* InSnI<sub>3</sub> (space group R3c, rhombohedral): ML-r2SCAN+rVV10 shifted to the HSE06 gap birefringence at 589 nm 0.09
* In<sub>x</sub>Al<sub>1−x</sub>As (x = 0.5625)/AlAs heterojunction, strained to GaAs (001): ML-HSE06+SOC predicted first layer's gap 1.4 eV
* Pt8Al3 (space group C2/m): ML-r2SCAN (remark: probably metallic, and in good metals electrons carry most of the heat) minimum lattice thermal conductivity 0.80 W/(m K)
* ThRhSi<sub>3</sub> (space group I4mm, tetragonal): ML-r2SCAN daylight through a 10 nm film 19 %